Estimated by a model fitted to DFT

Calculations on I4/mmm Ba2ZrO4(001) covered by F-43m SiGe(110) with surrogate r²SCAN+rVV10 yield a work of separation of 0.63 J/m².

Calculations on Fd-3m YPt2(110) on Fm-3m CoSi2(110) with surrogate r²SCAN+rVV10 yield a work of separation of 3.49 J/m².